Estimated by a model fitted to DFT

formula & space group & case & theory & remark & result \\
\hline
monoclinic HfO2 & P21/c & complex of P substituting for O and a single Ta atom replacing Hf at nearest-neighbour separation & surrogate HSE06 & shallow levels aren't counted & energy of the +8/+6 transition above the valence band top 0.98 eV \\
c-In2O3 & - & substitutional Sc on the In sublattice paired with an In vacancy & ML-HSE06 & shallow levels aren't counted & location of ε(+1/0) above the valence band edge 1.02 eV \\
bulk 2H-MoS2 & - & first-neighbour pair formed by one Sr atom in place of a host Mo atom and a single C atom replacing S & estimated HSE06 & shallow levels aren't counted & energy of the 0/-1 transition above the valence band top 0.65 eV \\
β-Ga2O3 & - & 1NN complex of the Ca_Ga substitutional defect with the Si-on-Ga substitution & ML-HSE06 & shallow levels aren't counted & energy of the +1/0 transition above the valence band top 0.53 eV \\
monoclinic ZrO2 & - & Ag_Zr-I_O pair & surrogate HSE06 & shallow levels aren't counted & (+1/0) level measured from the valence band maximum 0.98 eV \\
alpha-quartz SiO2 & P3221 & K on Si's site next to interstitial Cu & ML-HSE06 & shallow levels aren't counted & thermodynamic charge transition level (-1/-2) from the valence band 3.92 eV \\
4H-SiC & - & nearest-neighbor pair of interstitial copper and a P_C substitution & surrogate HSE06 & shallow levels aren't counted & energy of the +2/0 transition above the valence band top 2.13 eV \\
alpha-Al2O3 & - & Be on the Al sublattice in the first coordination shell of the C_O substitutional defect & ML-predicted HSE06 & shallow levels aren't counted & (-2/-3) level measured from the valence band maximum 5.41 eV \\
diamond cubic Si & Fd-3m & Au occupying one Si site and a single Cl interstitial on neighbouring sites & ML-HSE06 & shallow levels aren't counted & thermodynamic +2/+1 level above the valence band 0.01 eV \\
diamond & - & V_C-Li_i complex & ML-HSE06 & shallow levels aren't counted & transition level above valence band (0/-1) 2.59 eV \\
Hf0.5Zr0.5O2 in hafnia's polar orthorhombic form, with Hf and Zr in alternate (001) planes & - & Y on the Zr sublattice and the Cu-on-Hf substitution side by side & ML-predicted HSE06 & shallow levels aren't counted & location of ε(0/-1) above the valence band edge 0.93 eV \\
fluorite CaF2 & - & Ag occupying one Ca site immediately neighbouring a single Hf atom replacing Ca & ML-predicted HSE06 & shallow levels aren't counted & thermodynamic -2/-3 level above the valence band 9.33 eV \\
wurtzite GaN & - & nearest-neighbor pair of tantalum replacing a gallium atom and a strontium atom occupying a gallium site & surrogate HSE06 & shallow levels aren't counted & transition level above valence band (+1/0) 3 eV \\
hafnon, HfSiO4 & - & Cl atom at an interstitial site beside substitutional C on the O sublattice & ML-estimated HSE06 & shallow levels aren't counted & (+1/0) level measured from the valence band maximum 3.53 eV \\
SiGe, ordered as zinc blende (the real alloy is random) & - & C_Si-Sr_Ge complex & estimated HSE06 & shallow levels aren't counted & +1/0 thermodynamic level (from VBM) 0.1 eV \\
hexagonal La2O3 & P-3m1 & Ge_La-Mo_La complex & estimated HSE06 & shallow levels aren't counted & transition level above valence band (+2/0) 3.3 eV \\
rhombohedral LaAlO3 & - & N at a site normally held by O in the first coordination shell of the C_i defect & ML-predicted HSE06 & shallow levels aren't counted & transition level above valence band (+3/+1) 2.7 eV \\
wurtzite AlN & P63mc & complex of substitutional Li on the Al sublattice and a P atom occupying a N site & ML-estimated HSE06 & shallow levels aren't counted & transition level above valence band (+4/+3) 0.81 eV \\
β-Si3N4 & - & Hf_Si-Zr_Si complex & surrogate HSE06 & shallow levels aren't counted & -1/-2 level, VBM-referenced 4.74 eV \\
tetragonal SrTiO3 & - & Br on O's site next to a vacancy of Ti & surrogate HSE06 & shallow levels aren't counted & -1/-3 thermodynamic level (from VBM) 1.27 eV \\